Neural-network predictions for known or invented materials:

We ran ML-HSE06 on a-Si0.6Mg0.36Ti0.04O1.64 (remark: a learned potential made the glass) and found that its estimated energy gap including band tails is 4.73 eV.

We ran ML-HSE06 on amorphous silicon scandium oxynitride (Sc/(Si+Sc) = 0.13, N/(N+O) = 0.09) (remark: a learned potential made the glass) and found that its estimated energy gap including band tails is 4.96 eV.

We ran ML-r2SCAN on a-Al0.61Y0.39O1.5 (remark: a learned potential made the glass) and found that its estimated energy gap including band tails is 4.22 eV.

When amorphous Sr13Sb24Te63 is calculated with ML-HSE06 (remark: a learned potential made the glass), the estimated bandgap energy with band tails omitted is 1.47 eV.